Surrogate-model predictions

ML-estimated hybrid DFT (HSE06) run on GaN (gallium nitride), native Ga interstitial next to a Ni interstitial defect finished: association energy (positive if bound) for neutral pair from neutral constituents = 0.76 eV
estimated hybrid DFT (HSE06) run on monoclinic HfO2, Li interstitial defect next to a Ni interstitial defect finished: association energy (positive if bound) for (Li_i–Ni_i) (q = +4) from Li_i (q = +1) + Ni_i (q = +3) = -0.56 eV